# Surrogate-model predictions for known or invented materials (not calculations)

| Crystal | Space group | Case | Functional | Remark | Result |
|---|---|---|---|---|---|
| Dy2Zr3AlSi2S4 | Pnma | - | ML-r2SCAN | - | bare plasma frequency ωpl 3.10 eV |
| Tl2Sc6Te9 | P-62m | - | ML-r2SCAN+rVV10 | - | shear elastic modulus 20.1 GPa |
| Cu2HgSnTeS3 | Cm, No. 8 | - | ML-r2SCAN | - | bulk modulus B 63 GPa |
| BaScInGa2S7 | P1 | - | ML-r2SCAN+rVV10 | - | hole effective mass 1.64 m0 |
| Ti2HfPd | P4/mmm | (101) surface | ML-r2SCAN | - | electron work function 3.71 eV |
| Al0.3125Ga0.6875As/Si interface grown on GaAs(001) | - | - | ML-HSE06 with spin–orbit coupling | this method failed a lab check | valence band offset (first layer relative to the second layer) -0.06 eV |
| Sr6PdPt2Au | R3 | - | ML-r2SCAN | - | formation enthalpy -0.66 eV per atom |
| PbSc2S4 | P4/mbm, No. 127 | - | ML-r2SCAN+rVV10 | without LO-TO splitting | highest phonon wavenumber at q = 0 (without LO–TO splitting) 372 cm⁻¹ |